Be3AsN (Pnma) by ML-DFT (r2SCAN) (remark: without LO-TO splitting) => maximum zone-center phonon frequency (no LO-TO splitting) 872 1/cm
W₂B/α-Ga₂O₃(0001) metal-semiconductor junction by ML-r2SCAN with HSE06 band edges (remark: this method failed a lab check) => n-type barrier height 0.56 eV
tetragonal Cd₃BeTe₄ (I4̄2m, No. 121), Li_Cd center by ML-r2SCAN+rVV10 with HSE06 band edges (remark: further charges may be stable) => charge-state transition level (0/-) referenced to the VBM 0.06 eV
amorphous AlSiB (atomic ratio Al:Si:B = 72:9:19) by ML-DFT (r2SCAN) (remark: a learned potential made the glass) => dens. 3.41 g/cm^3
orthorhombic BaTeO₄ (Pbcn, No. 60), K_Ba center by ML-hybrid DFT (HSE06) (remark: further charges may be stable) => charge-state transition level (0/-) referenced to the VBM 0.82 eV
tetragonal LaTiTaGe₂ (I4̄m2, No. 119), (301)-oriented surface by ML-r2SCAN+rVV10 => workfunction 3.63 eV
amorphous SiO₂/Ta₃Ca interface by ML-DFT (r2SCAN) (remark: a learned potential made the glass) => work of separation with slabs frozen at the interface geometry 2.39 J/m^2
Ti4ZnIn10Al (P4mm) by ML-r2SCAN+rVV10 => bulk modulus B_0 89 GPa
monoclinic Na₂CoSn₅ (C2, No. 5) by ML-DFT (r2SCAN) => estimated bandgap 0.00 eV
tetragonal Sr₂CrO₄ (I4/mmm, No. 139), vacancy-mediated Sr self-diffusion, ion charge: 2, path: the easiest by ML-r2SCAN+U on a learned potential's paths => E_m 1.92 eV
tetragonal Ca₂TiO₄ (P4₃22, No. 95) by ML-DD-r2SCANH with spin-orbit coupling => estimated bandgap 6.30 eV
BaZnAs2 (I4/mmm) by ML-r2SCAN, quasi-harmonic to first order => mean linear thermal expansion coefficient at 300 K from r2SCAN 17.9 ppm/°C
tetragonal Ba₂ZnZr₂O₇ (P4̄2₁m, No. 113), Li_Zn center, in the growth environment that most promotes this defect by ML-r2SCAN with HSE06 band edges (remark: further charges may be stable) => formation energy with the Fermi level at midgap -0.13 eV
orthorhombic Li₂Cu₇NiO₁₂ (Pmc2₁, No. 26) by ML-hybrid DFT (HSE06) => estimated bandgap 0.74 eV
tetragonal HfTiRh (I4mm, No. 107), (110)-oriented surface by ML-DFT (r2SCAN) => workfunction 4.07 eV
Tb10Ga2Sn3Ir10 (Cmmm) by ML-DFT-PBEsol => formation energy -0.79 eV/atom
orthorhombic Mn₂ZrU₇N₁₆ (Amm2, No. 38), V_N⁰ center, N-rich conditions by ML-DFT (r2SCAN) => defect formation energy 0.24 eV
amorphous Ta–Al–Hf–Zr–O (15.3 at.% Ta, 6 at.% Al, 6 at.% Hf, 4.5 at.% Zr and 68.2 at.% O) by ML-r2SCAN+rVV10 (remark: a learned potential made the glass) => dens. 7.13 g/cm^3
amorphous ZrO₂/CdPt interface, interfacial oxygen 4.5 nm⁻² by ML-DFT (r2SCAN) (remark: a learned potential made the glass; this method failed a lab check) => effective metal work function 5.25 eV
monoclinic Ba₇CaTi₈O₂₄ (Cm, No. 8) by ML-hybrid DFT (HSE06) => electronic dielectric constant 4.89
amorphous Nb₀.₉Al₀.₁O₂.₄ on top of Si by ML-r2SCAN with hybrid band edges (remark: a learned potential made the glass; this method failed a lab check) => conduction-band offset ΔE_c (Nb₀.₉Al₀.₁O₂.₄ relative to Si) 0.19 eV
tetragonal K₄O (I4₁/amd, No. 141), (100)-oriented surface by ML-r2SCAN+rVV10 => workfunction 2.15 eV
SrEu2O4 (Fd-3m), Cr on Eu's site by ML-hybrid DFT (HSE06) (remark: further charges may be stable) => charge-state transition level (0/-) referenced to the VBM 2.76 eV
rhombohedral Nb₃Sr₄ (R3̄m, No. 166), (0001)-oriented surface by ML-DFT (r2SCAN) => E_ad of O using r²SCAN -2.56 eV
trigonal Cs₃In₂B₄S₄ (P3m1, No. 156) by ML-r2SCAN+rVV10 => estimated bandgap 0.00 eV
amorphous Ca85P11Fe4 by ML-DFT (r2SCAN) (remark: a learned potential made the glass) => dens. 2.05 g/cm^3
Hf5Sn3 on 3C-SiC(110) by ML-r2SCAN with HSE06 band edges (remark: this method failed a lab check) => n-type barrier height 0.41 eV
Mg4TiN4 (I-4) by ML-DFT (r2SCAN) => G-modulus 71 GPa
BaCa2MgSi2O8 (P-3), Se on Ca's site by ML-r2SCAN with HSE06 band edges (remark: further charges may be stable) => charge-state transition level (0/-) referenced to the VBM 4.55 eV
amorphous Cu52Ti35Sc9Zr4 oxide by ML-r2SCAN with HSE06's shift (remark: a learned potential made the glass; this method failed a lab check) => estimated band gap energy by the Tauc method 3.76 eV
orthorhombic NbO(AsO₄) (Pnma, No. 62) by ML-PBE0 => static k value 14.8
amorphous Zr64Ti22Mg14 by ML-DFT (r2SCAN) (remark: a learned potential made the glass; the modulus is about 15% above a fully relaxed glass's) => Young's modulus 66 GPa